A fitted model's guesses for possibly hypothetical materials:

ML-r2SCAN+rVV10 run on P (Cmce), dilute Al solute finished: ΔH_sol (elemental solute reference) = 0.40 eV
ML-r2SCAN run on molybdenum trioxide (MoO3) (Ama2, No. 40) finished: static dielectric constant ε_0 = 21.1
ML-r2SCAN run on W0.66Ge0.27Si0.07O2.66 glass (remark: a learned potential made the glass) finished: static k value = 8.4
ML-r2SCAN+rVV10 with HSE06 band edges run on ZnF2 (110) covered by Cr (110) finished: barrier height Φ_Bn = 1.46 eV
ML-r2SCAN+rVV10 run on TiSe2 (0001) on an Y6WO12 (10-11) substrate (remark: this method failed a lab check) finished: work of separation W_sep = 0.52 J/m²
ML-r2SCAN+rVV10 run on PtAl (100) on an InGaP2 (100) [zincblende (110)] substrate (remark: this method failed a lab check) finished: work of separation W_sep = 1.43 J/m²
ML-r2SCAN+rVV10 run on Pt(111) on MoSi2(101) (molybdenum disilicide structure) (remark: this method failed a lab check) finished: work of separation W_sep = 4.50 J/m²
ML-r2SCAN run on TaRu3C (Pm-3m, No. 221), (210) surface finished: specific surface energy = 2.29 J/m²
ML-r2SCAN+rVV10 run on Ca3Y6P4Pd22Au15 (P1, No. 1), (110) surface finished: specific surface energy = 1.40 J/m²
ML-r2SCAN run on InAlAs2 (110) contacted by Mg finished: interface energy per unit area = -0.29 J/m²
ML-r2SCAN run on BaAgScS3 (Pnma, No. 62), (310) surface finished: ionization potential = 4.77 eV
ML-r2SCAN run on iridium (Ir) (Im-3m, No. 229), gold dissolved at low concentration finished: ΔH_sol (elemental solute reference) = 1.46 eV
ML-r2SCAN+rVV10 run on Rb3Be3TlIn3Cl13 (P2_1/m, No. 11) finished: hole effective mass m_h* = 4.0 m₀
ML-r2SCAN+rVV10 with HSE06 band edges run on sodium dipotassium citrate (C6H5K2NaO7) (P-1, No. 2), Zn_O (remark: further charges may be stable) finished: transition level ε(0/-1) measured from the VBM = 4.63 eV
ML-r2SCAN run on PaBe15Cu3H6Se16 (P2/m, No. 10) finished: hole effective mass m_h* = 1.66 m₀
ML-r2SCAN run on ZrPtGe2 (P4/nmm, No. 129) finished: incompressibility = 143 GPa
ML-r2SCAN+rVV10 run on tin selenide (SnSe) (Fm-3m, No. 225), (100) surface finished: specific surface energy = 0.31 J/m²
ML-r2SCAN+rVV10 run on NaOH·4H2O (P21/c) (remark: without LO-TO splitting) finished: highest Γ-point phonon frequency = 3719 cm^-1
ML-HSE06 run on Mn3In2Te3O18 (R32, No. 155) finished: predicted bandgap = 3.52 eV
ML-r2SCAN run on Th2Si (I4/mcm, No. 140), (102) surface finished: electron work function = 3.17 eV
ML-r2SCAN+rVV10 run on CaAg2S2 (Cmcm), (041) surface finished: specific surface energy = 0.69 J/m²
ML-r2SCAN+rVV10 with HSE06 band edges run on SrO (100) contacted by TiTe2 (0001) (remark: this method failed a lab check) finished: barrier height Φ_Bn = 3.91 eV
ML-r2SCAN+rVV10 run on Ta0.52Al0.32Hf0.16O2.1 glass (remark: a learned potential made the glass) finished: volumetric mass density = 6.90 g/cc
ML-r2SCAN run on La4CoAu2 (C2/m, No. 12), one gold and one cobalt atom with their lattice sites swapped, charge: 0 finished: formation energy of a close antisite pair = 0.14 eV
ML-r2SCAN+rVV10 run on SrDy3Mg3Cd3Si7 (F-43m, No. 216) (remark: 4f levels left out) finished: predicted bandgap = 0.00 eV
ML-r2SCAN+rVV10 run on Si0.45Y0.41Al0.14O1.725 glass (remark: a learned potential made the glass) finished: elastic modulus = 96 GPa
ML-r2SCAN run on magnesium silicon phosphide (MgSiP2) (I-42d, No. 122) finished: orientation-averaged linear expansion coefficient α(300 K) = 4.1 ppm/°C
ML-r2SCAN+rVV10 run on Ta0.51Nb0.29La0.2O2.3 glass (remark: a learned potential made the glass) finished: energy of formation = -3.14 eV/atom
ML-r2SCAN+rVV10 run on K2Zn2CuSb3 (Pmm2, No. 25) finished: predicted bandgap = 0.00 eV
ML-r2SCAN run on Sc2Te (Pnma, No. 62) finished: shear modulus of elasticity = 39.6 GPa
ML-r2SCAN run on Nb8Co2Al9 (P-6m2) finished: E_f = -0.39 eV/atom
ML-r2SCAN run on BaLa7Pd5Rh8 (Immm, No. 71) finished: shear modulus of elasticity = 23.8 GPa